Properties predicted by machine learning for known or invented materials (not simulated directly):

We ran ML-r2SCAN on intermetallic Li<sub>3</sub>Pd<sub>2</sub>Ga [I4<sub>1</sub>/amd, #141] and found that its predicted band gap is 0.0 eV.